# Approximate values from a learned model for materials that may not exist (not first-principles results)

[ML-r2SCAN+rVV10] HgMgTe2 in Pmc21, at 300 K: lattice thermal conductivity without isotope scattering = 0.92 W/m·K
[ML-DFT (r2SCAN)] Cr13O14 in #2: estimated band gap = 0.45 eV
[ML-r2SCAN+rVV10] Na3Li3Al2Sn6Te11 in Pnma, (101) surface: ionization potential = 4.41 eV
[ML-HSE06+SOC] AlxGa1−xAs (x = 0.6875)/Al0.3125Ga0.6875As0.1875P0.8125 heterojunction (substrate: GaP(001)) (remark: this method failed a lab check): CBM of Al0.3125Ga0.6875As0.1875P0.8125 relative to Al0.6875Ga0.3125As = 0.17 eV